Sr7CaHg2Pb6 in Fm-3m
functional: ML-r²SCAN
bulk modulus: 31.5 GPa

Zr9Ta7C24 in Fm-3m
functional: ML-r²SCAN
bulk modulus: 281 GPa

Na3CaSi8 in P-4m2
functional: ML-r²SCAN
bulk modulus: 57 GPa

Y7Sc7Te6S15 in P2_1/m
functional: ML-r2SCAN+rVV10
bulk modulus: 54 GPa

La3Ni4P4O2 in I4/mmm
functional: ML-r²SCAN
bulk modulus: 104 GPa

Ag3CuSe2 in C2
functional: ML-r²SCAN
bulk modulus: 46.3 GPa

Ni3Rh9S8 in Cm
functional: ML-r²SCAN
bulk modulus: 161 GPa

C6H16Cl6N4O4Tc in P-1
functional: ML-r2SCAN+rVV10
bulk modulus: 17.7 GPa

antipovite (Cu5O2(PO4)2)
functional: ML-r²SCAN
bulk modulus: 88 GPa

MoOF2 in Cmcm
functional: ML-r2SCAN+U
bulk modulus: 76 GPa

Na13Tl3FeAs2Se2O16 in Pnma
functional: ML-r²SCAN
bulk modulus: 51.4 GPa

Hf2IrBi2 in I4/mmm
functional: ML-r²SCAN
bulk modulus: 41.3 GPa

CsGa2Al2Sb3Te2 in P-4m2
functional: ML-r2SCAN+rVV10
bulk modulus: 40.9 GPa

Mg29ZrTiNi3 in C2/m
functional: ML-r²SCAN
bulk modulus: 46.2 GPa

Ge(PO4)F in Pnma
functional: ML-r2SCAN+rVV10
bulk modulus: 100 GPa

CaSn(CO3)2 in R-3
functional: ML-r²SCAN
bulk modulus: 74 GPa